Predictions of a model fitted to DFT for real and hypothetical materials:

With ML-r2SCAN+rVV10, we obtain for Y3Po2TeI3 (R-3m) a mh* of 0.69 mₑ.
With ML-r2SCAN with HSE06's shift, we obtain for amorphous hafnium magnesium yttrium oxide (Mg/(Hf+Mg+Y) = 0.43, Y/(Hf+Mg+Y) = 0.07) (remark: a learned potential made the glass; this method failed a lab check) a predicted Tauc gap of 5.57 eV.
Calculations on Os3ScZr9N8 (R3m) with ML-DFT (r2SCAN) yield a formation energy of -1.57 eV atom⁻¹.
Calculations on an YSb(100)/BaWO4(001) stack with ML-r2SCAN+rVV10 (remark: this method failed a lab check) yield a work of separation per unit area of 0.81 J m⁻².
Calculations on the Au3Ga–amorphous Al2O3 interface with ML-DFT (r2SCAN) (remark: a learned potential made the glass; this method failed a lab check) yield an effective metal work function of 4.42 eV.
Calculations on MnScSbO6 (P-31c) with ML-DFT (r2SCAN) yield an effective mass of electrons of 4.4 mₑ.
With ML-r2SCAN with HSE06's shift, we obtain for amorphous Al55Ca32Si13 oxide (remark: a learned potential made the glass; this method failed a lab check) a predicted Tauc gap of 5.72 eV.
Calculations on CuLaBaO3 (Cmcm) with ML-r2SCAN+U yield an incompressibility of 71 GPa.
With ML-hybrid DFT (HSE06), we obtain for PuCe2Li3S6 (C2/m) an optical dielectric constant of 5.14.
Calculations on PbAuSbO4 (P2/c) with ML-DFT (r2SCAN) yield a mh* of 0.95 mₑ.
Calculations on the Ir(001)–CaWO4(001) (scheelite structure) interface with ML-r2SCAN+rVV10 with HSE06 band edges yield a φBn of 1.85 eV.
With ML-r2SCAN+rVV10, we obtain for ReLaO4F2 (P21/c) a shear modulus of 23.8 GPa.
Calculations on Fm-3m TiC(100) on R-3m KYS2(10-14) with ML-r2SCAN+rVV10 (remark: this method failed a lab check) yield a work of separation per unit area of 0.71 J m⁻².
With ML-r2SCAN+rVV10, we obtain for a MnSb(10-11)/cubic ZnS(110) stack (remark: this method failed a lab check) a work of separation per unit area of 1.03 J m⁻².
With ML-DFT (r2SCAN), we obtain for a neutral O monovacancy in rutile PdO2 (at the O-rich extreme) a ΔEf of 1.73 eV.
With ML-r2SCAN+rVV10 with HSE06 band edges, we obtain for F incorporated on the S sublattice in SnSeS (P3m1) (at the chemical potential limit most favorable to the defect) (remark: further charges may be stable) a defect formation energy with EF halfway between the VBM and CBM of 0.30 eV.
Calculations on amorphous silicon lanthanum magnesium oxide (Si0.73La0.15Mg0.12O1.805) with ML-hybrid DFT (HSE06) (remark: a learned potential made the glass) yield a predicted bandgap energy with band tails included of 5.71 eV.
Calculations on amorphous zirconium tantalum titanium germanium oxide (Zr0.37Ta0.37Ti0.22Ge0.04O2.185) with ML-r2SCAN+rVV10 (remark: a learned potential made the glass) yield a Young modulus of 111 GPa.
Calculations on a (110)-oriented surface of Y4Ge3 (I-43d) with ML-RPBE yield a RPBE-calculated adsorption energy E_ads for CO of -1.63 eV.
Calculations on Sr2ScCr3C6 (Imm2) with ML-r2SCAN, quasi-harmonic to first order yield an average linear CTE at 300 K (r2SCAN) of 7.5 10⁻⁶/K.
With ML-r2SCAN+rVV10, we obtain for amorphous lutetium phosphorus strontium oxide (Lu0.47P0.45Sr0.08O1.91) (remark: a learned potential made the glass) a ΔEf of -3.19 eV atom⁻¹.
Calculations on C incorporated on the N sublattice in Al2MgSiN4 (I-42m) with ML-hybrid DFT (HSE06) (remark: further charges may be stable) yield a transition level ε(0/-1) measured from the VBM of 2.36 eV.
With ML-DFT (r2SCAN), we obtain for a (11-20)-oriented surface of AlCu2Ru (P63/mmc) an electron work function of 4.78 eV.
With ML-r2SCAN+rVV10, we obtain for antimonene monolayer in contact with AuIn2(111) an unrelaxed interfacial cleavage energy of 0.55 J m⁻².
With ML-hybrid DFT (HSE06), we obtain for amorphous S-Ga-Sb-Se (19 at.% Ga, 7 at.% Sb and 4 at.% Se, balance S) (remark: a learned potential made the glass) a predicted band gap excluding tail states of 1.99 eV.
Calculations on C on O's site in Ca2PtSnO6 (P21/c) with ML-hybrid DFT (HSE06) (remark: further charges may be stable) yield a transition level ε(0/-1) measured from the VBM of 2.09 eV.
Calculations on AuY4SSe2 (P2/m) with ML-r2SCAN+rVV10 yield a formation energy of -1.80 eV atom⁻¹.
Calculations on AsCl2F (Immm) with ML-r2SCAN+U+rVV10 yield a mh* of 1.25 mₑ.
Calculations on a neutral Se monovacancy in Ag8BSe6 (P2) (at the Se-rich extreme) with ML-DFT (r2SCAN) yield a ΔEf of 0.76 eV.
With ML-HSE06 + SOC, we obtain for the Al0.75Ga0.25Sb/In0.25Ga0.75As0.3125Sb0.6875 heterojunction on a (001) GaSb substrate (remark: this method failed a lab check) an Ec(In0.25Ga0.75As0.3125Sb0.6875) - Ec(Al0.75Ga0.25Sb) of -0.86 eV.
Calculations on Nb2K2SbPO11 (C2/c) with ML-DFT (r2SCAN) (remark: without LO-TO splitting) yield a maximum zone-center phonon frequency (no LO-TO splitting) of 1050 cm⁻¹.
With ML-DFT (r2SCAN), we obtain for PbOs4Sb12 (Im-3) a formation energy of -0.01 eV atom⁻¹.